At the ML-r²SCAN with HSE06 band edges level, the point defect Gaᵢ in Ga₂S₄Zn in #227 (remark: further charges may be stable) shows a transition level above valence band (0/-1) of 2.54 eV.
According to ML-r2SCAN, MgTa2In2Ni3O12 in P-1 has a static permittivity of 18.8.
According to ML-HSE06, the (010) surface of RbGd2ErI6Cl4 in P2/c (from the bulk band edges) (remark: 4f levels left out) has an ionization potential of 7.13 eV.
At the ML-r2SCAN level, a-W₅₁Co₂₅B₁₆Cu₈ (remark: a learned potential made the glass) shows a formation energy of 0.22 eV/atom.
According to ML-r²SCAN+rVV10, Cl₅LaPbSZn in #2 has an energy of formation of -1.85 eV per atom.
At the ML-r2SCAN level, Zr₃Ga₂ on a Si(111) substrate shows an interface energy of -0.02 J/m².
According to ML-r²SCAN+rVV10, a film of rhombohedral RbTbS₂(10-14) on triclinic In₄Sn₃O₁₂(100) (remark: this method failed a lab check) has a work of separation of 1.28 J/m².
At the ML-r²SCAN+rVV10 level, the 1L Bi₂Se₃/Mg(0001) interface shows a unrelaxed work of separation of 2.07 J/m².
According to ML-HSE06, Ac₄Er₆Te₂₀Zn₅ in #2 has an electronic permittivity of 8.3.
At the ML-HSE06 + SOC level, Si0.6875Ge0.3125/Zn0.3125Cd0.625Mg0.0625S on Si0.75Ge0.25(110) (remark: this method failed a lab check) shows a hole barrier from the first layer into the second of 1.46 eV.
According to an ML model of a dielectric-dependent hybrid + SOC, the junction between β-In₀.₅Ga₁.₅O₃ and β-Al₀.₂₅Ga₁.₇₅O₃ (substrate: β-Al₁.₂₅Ga₀.₇₅O₃(010)) (remark: this method failed a lab check) has an electron barrier from the first layer into the second of 0.88 eV.
According to ML-r2SCAN, Al₃GaOs₂ in #38 has a hole mass of 0.35 m_e.
According to ML-PBEsol, a (211) slab of Ga₂NbTa in #225 has a work function of 4.25 eV.
At the ML model of the study of a defect (r²SCAN, against HSE06's band edges) level, the point defect Cl_O in Ba₇CaO₂₄Ti₈ in #107 (remark: further charges may be stable) shows a defect's formation energy in mid-gap, under the growth that favours it of 0.52 eV.
According to ML-r2SCAN, a (210) slab of MgNaSb in #62 has an ionization potential of 4.35 eV.
At the ML-HSE06 + SOC level, the junction between MgO and Al₀.₃₇₅Ga₀.₆₂₅N (substrate: GaN(0001)) (remark: this method failed a lab check) shows an electron barrier from the first layer into the second of -0.64 eV.
According to ML-r²SCAN+rVV10 with HSE06 band edges, the point defect O_As in As₄HgIn₄S in #160 (in the growth that favours it most) (remark: further charges may be stable) has a formation energy with Fermi level in mid gap of 1.26 eV.
According to ML-r²SCAN+rVV10 with HSE06 band edges, the 1L SnSe/AuAl₂(111) interface (remark: this method failed a lab check) has an electron barrier of 0.67 eV.
According to ML-r2SCAN, manganese dissolved at low concentration in Pd has a heat of solution from its element of -1.64 eV.
At the ML-r²SCAN+rVV10 with HSE06 band edges level, Im-3m Mo(100) on Aea2 Si2CN4(100) (remark: this method failed a lab check) shows an electron barrier of 2.90 eV.
According to ML-r2SCAN, CIrRu₂Y in #123 has a bulk modulus of 243 GPa.
According to an ML model of the study of a defect (r²SCAN+rVV10, against HSE06's band edges), the point defect Pᵢ in AlS in #194 (remark: further charges may be stable) has a defect's formation energy in mid-gap, under the growth that favours it of 2.44 eV.
According to ML-r2SCAN, CsNi2Pd9 in P6/mmm has a bulk modulus of 98 GPa.
At the ML-r²SCAN+U level, a neutral O vacancy in K2MgCdSi2O7 in P312 (O-rich) shows a defect formation energy of 5.72 eV.